At the ML-r2SCAN+rVV10 level, TiO$_2$(101) [I4$_1$/amd]/cubic KZnF$_3$(100), lattice match 4 (remark: this method failed a lab check) shows a work of separation of 1.0 J/m^2.

According to ML-r2SCAN+rVV10, R-3m Bi2Se3(0001) on I-42m NiSi3P4(101) (remark: this method failed a lab check) has a work of separation of 0.4 J/m^2.

At the ML-r2SCAN+rVV10 level, rhombohedral TlSbTe$_2$(0001)/trigonal Ge$_3$N$_4$(10-10) (remark: this method failed a lab check) shows a work of separation of 1.2 J/m^2.

According to ML-r2SCAN+rVV10, cubic Mg$_2$Sn(110)/tetragonal HfSiO$_4$(100) (remark: this method failed a lab check) has a work of separation of 1.1 J/m^2.

At the ML-r2SCAN+rVV10 level, cubic LaAlO$_3$(110)/cubic Al(111) (remark: this method failed a lab check) shows a work of separation of 1.4 J/m^2.

At the ML-r2SCAN+rVV10 level, cubic Ag(111)/cubic ZnAl$_2$S$_4$(111) (remark: this method failed a lab check) shows a work of separation of 1.1 J/m^2.

According to ML-r2SCAN+rVV10, cubic TbHg(110) grown on rhombohedral RbLaS2(10-14) (remark: this method failed a lab check) has a work of separation of 0.9 J/m^2.

At the ML-r2SCAN+rVV10 level, rhombohedral La$_4$Ti$_3$O$_{12}$(10-14)/trigonal Hf$_2$N$_2$S(01-11) (remark: this method failed a lab check) shows a work of separation of 1.5 J/m^2.